ML estimates for possibly hypothetical materials

Crystal, Space group, Theory, Remark, Result
monolayer α-In2Se3 (octahedral In down) on Mg(0001), -, ML-r²SCAN+rVV10 with HSE06 band edges, this method failed a lab check, electron barrier -0.30 eV
La6Al5AgAu12, "Immm, orthorhombic", ML-r²SCAN, -, formation energy -0.77 eV per atom
amorphous 50.3ZrO2–24.6HfO2–11.7Y2O3–13.4SiO2 (mol%), -, ML-r²SCAN with HSE06's shift, a learned potential made the glass; this method failed a lab check, predicted Tauc gap 5.33 eV
amorphous Si0.69Sc0.27Ta0.04O1.105N0.52, -, ML-r²SCAN, a learned potential made the glass, predicted gap with tail states 3.09 eV